Estimates for ideal, clean interfaces

formula & theory & remark & work of separation [J/m²] \\
\hline
P-3m1 Rb2PtC2(10-10) on R-3 BaSnF6(10-10) & estimated r2SCAN+rVV10 & - & 0.42 \\
Pm-3m VRh3(100)/R-3m NaN3(01-12) interface & estimated r2SCAN+rVV10 & this method failed a lab check: work of separation & 0.89 \\